Estimated by a model fitted to DFT

With estimated r2SCAN, we obtain for As_O with a neighbouring V_O in the -1 charge state in HfO2 (P21/c) (monoclinic) a migration energy of 3.21 eV.